formula	symmetry	system	functional	E$_{vac}$ − E$_{F}$ [eV]
Y$_{6}$AgS$_{4}$ (yttrium silver sulfide)	#63	(023) facet	ML-r²SCAN+rVV10	3.08